| Formula | Symmetry | Method | Result |
|---|---|---|---|
| TlSbO3 | Pm-3m | ML-DFT-HSE06 | predicted band gap E_g 0.60 eV |
| PdSrZn4 | Imm2 | ML-DFT-r2SCAN | intraband plasma frequency 5.14 eV |
| Rb3DySnB2O8 | P2_1/c | ML-DFT-r2SCAN | hole effective mass 10.6 m_0 |
| Co2CuGe2 | Pnma | ML-DFT-r2SCAN | intraband plasma frequency 3.24 eV |